ML-r2SCAN predicts that SmTaO4 [C2/c] (at 300 K) has a median heat-carrier speed of 2.71 km s⁻¹. ML-r2SCAN gives TaFeIrV [F-43m] an imaginary part of the relative permittivity at 633 nm of 23.9.